Machine-learning estimates, not calculations

According to ML-HSE06, In on Ga's site next to interstitial P in zinc-blende GaP has a binding energy (positive if they attract) (In_Ga(0) + P_i(+1) → In_Ga–P_i(+1)) of 0.01 eV.

According to surrogate HSE06, titanium substituting for tin next to an extra, interstitial oxygen atom in rutile SnO2 (P42/mnm) has a binding energy in the neutral charge state of 0.68 eV.

At the surrogate HSE06 level, Fe on Mg's site next to S on O's site in rock-salt MgO shows a binding energy for Fe_Mg(-1) + S_O(0) + e⁻ → Fe_Mg–S_O(-2) of 0.76 eV.

At the ML-HSE06 level, interstitial O immediately neighbouring Ca substituting for La in hexagonal La2O3 (P-3m1) shows a binding energy (positive if they attract) (between neutral defects) of 0.55 eV.

At the ML-predicted HSE06 level, Al on Sn's site next to interstitial Li in α-SnO (P4/nmm) shows a binding energy of the pair in charge state +1 of 0.13 eV.

At the ML-predicted HSE06 level, a Sr_Zn substitution next to a H atom at an interstitial site in crystalline InGaZnO4, with Ga and Zn ordered in rows shows a binding energy (attraction positive) for Sr_Zn(0) + H_i(+1) → Sr_Zn–H_i(+1) of 0.22 eV.

According to ML-HSE06, Ti on Zr's site next to Zn on Zr's site in zircon-type ZrSiO4 has a binding energy (positive if they attract) (Fermi level at mid-gap) of 0.19 eV.

According to estimated HSE06, substitutional Cu on the W site immediately neighbouring Cu substituting for W in 2H-WS2 (P63/mmc) has a binding energy associated with Cu_W(-1) + Cu_W(-1) → Cu_W–Cu_W(-2) of 0.6 eV.

At the ML-estimated HSE06 level, S on the O site paired with a K interstitial in monoclinic Ga2O3 shows a binding energy (positive if they attract) (S_O(+4) + K_i(+1) → S_O–K_i(+5)) of -1.14 eV.

According to ML-predicted HSE06, a nearest-neighbor pair of an extra, interstitial Fe atom and C at an O site in α-quartz SiO2 (P3221) has an energy gain upon C_O(-2) + Fe_i(0) → C_O–Fe_i(-2) of 0.96 eV.

At the ML-estimated HSE06 level, the complex formed by substitutional Zn and interstitial vanadium in Si-I shows a pair binding energy (Zn_Si (q = -1) + vanadium_i (q = +2) -> (Zn_Si-vanadium_i) (q = +1), positive if bound) of 1.96 eV.

At the ML-HSE06 level, the nearest-neighbour configuration of substitutional Si on the O site and the H_i defect in cuprite Cu2O shows a binding energy (positive if they attract) (Si_O(0) + H_i(+1) → Si_O–H_i(+1)) of 0.46 eV.

According to estimated HSE06, a complex of sodium on the boron site and an oxygen interstitial in h-BN has a binding energy for E_F pinned at the valence band's top of 2.93 eV.

At the ML-HSE06 level, the Bi_C-Ga_Si complex in 4H-SiC shows a fixed-charge binding energy for Bi_C(+2) + Ga_Si(-1) → Bi_C–Ga_Si(+1) of 1.42 eV.

At the estimated HSE06 level, a vacancy on the La sublattice with Fe on the La sublattice as its nearest neighbour in rhombohedral perovskite LaAlO3 shows a complex binding energy for total charge -3 of 0.26 eV.

According to surrogate HSE06, As on O's site next to Fe on Hf's site in monoclinic HfO2 has a binding energy (positive if they attract) (between neutral defects) of 2.9 eV.

According to ML-estimated HSE06, N on O's site next to interstitial Li in anatase TiO2 has a binding energy of the complex formed via N_O(+5) + Li_i(+1) → N_O–Li_i(+6) of -0.24 eV.

At the surrogate HSE06 level, the nearest-neighbour pair of Y at a site normally held by Zr and the N-on-O substitution in HfZrO4 (Pc) (an ordered alloy) shows an energy lowering upon pairing, N_O(+4) + Y_Zr(-1) → N_O–Y_Zr(+3) of 0.79 eV.

At the ML-HSE06 level, Cl on N's site next to Ge on Ga's site in wurtzite GaN (P63mc) shows a binding energy (positive if they attract) (Cl_N(0) + Ge_Ga(+1) → Cl_N–Ge_Ga(+1)) of 0.55 eV.

According to estimated HSE06, a nearest-neighbor pair of a Li_Sc substitution and an Al_Sc substitution in cubic Sc2O3 has a binding energy (positive if they attract) (between neutral defects) of 0.76 eV.

At the surrogate HSE06 level, the Cl_i-H_i complex in C (Fd-3m) shows an energy lowering upon pairing, Cl_i(0) + H_i(0) → Cl_i–H_i(0) of 2.97 eV.

At the surrogate HSE06 level, Mo on Ga's site next to interstitial H in zinc-blende GaSb shows a pair binding energy (Mo_Ga(0) + H_i(+1) → Mo_Ga–H_i(+1)) of 0.37 eV.

According to ML-estimated HSE06, the nearest-neighbour pair of a single Na atom replacing Mo and P substituting for Mo in molybdenite (MoS2) (P63/mmc) has a binding energy in the neutral charge state of 1.17 eV.

At the estimated HSE06 level, a vacant Zr site beside Mg at a Zr site in monoclinic ZrO2 shows an equilibrium binding energy at the host's own trapped hole's level of 0.59 eV.